Approximate values: calculated results with some random noise added.

Within the approximate HSE06 approximation, the metastable transition level (3-/4-) below Ec for Hf on Si's site next to a vacancy of Si in β-Si3N4 (P63/m) (remark: Hf_Si–v_Si(-4) may not be converged; Hf_Si–v_Si can rearrange into a lower defect) takes the value 3.3 eV.
Turning to a hexagonal YCuO₂(101̄0)/tetragonal Bi₂O₂Se(101) heterostructure, the approximate r2SCAN+rVV10 with HSE06 band edges band offset CBM(film) − CBM(substrate) amounts to about 2.25 eV.
The approximate HSE06 transition level (0/3-) above Ev for a defect pair of a vacancy on the Y sublattice and a substitutional N impurity at the O site (VY–NO) in bixbyite O₃Y₂ is 3.2 eV.
The approximate r2SCAN+rVV10 number for the ideal work of separation (W_sep) of a film of tetragonal SnO(001) on trigonal MgO₂H₂(0001) is about 0.3 J/m².
In approximate HSE06, the association energy (neutral pair from neutral constituents, positive = bound) associated with a defect pair of a substitutional F impurity at the O site and a substitutional F impurity at the O site (FO–FO) in sinoite (N₂OSi₂) (remark: the host may rearrange around F_O(0)) is about 2.2 eV.
Within the approximate HSE06 approximation, the association energy (EF at the VBM, positive = bound) for a defect pair of a substitutional C impurity at the Ga site and a substitutional As impurity at the N site (CGa–AsN) in hexagonal GaN (remark: As_N–C_Ga(+5) may not be converged; As_N–C_Ga can rearrange into a lower defect) takes the value about 2.16 eV.
With the approximate HSE06 functional, the metastable double acceptor level (-/2-) below Ec for a defect pair of a substitutional Ti impurity at the Hf site and a substitutional Sr impurity at the Hf site (TiHf–SrHf) in monoclinic HfO₂ works out to about 4.65 eV.
Our approximate HSE06 estimate of the solute energy relative to the main interface site (Ge site, second atomic layer on the Ge side) for bismuth substituted for germanium or silicon at the interface of Ge grown on Si(110) (1.59×10¹⁴ per cm²) is -0.07 eV.
We consider Bᵢ migration in GeSi (F4̄3m, ordered zinc-blende, q = -1), for which the approximate r2SCAN Em (3D) is about 0.51 eV.
Note that the approximate r2SCAN+rVV10 with HSE06 band edges band offset CBM(film) − CBM(substrate) for R-3c Ga2O3(0001) on R-3m SnSb2Te4(0001) is 1.94 eV.
In the case of P21/c La2Si2O7(100) on P63/mmc BaAgSb(0001), the band offset VBM(film) − VBM(substrate) from approximate r2SCAN+rVV10 with HSE06 band edges is -5.09 eV.
The approximate r2SCAN value of the vacancy formation energy (VFE) for diffusion of Mo-site Cu via Mo vacancies in Mo (Im3̄m, bcc) is about 3.0 eV.
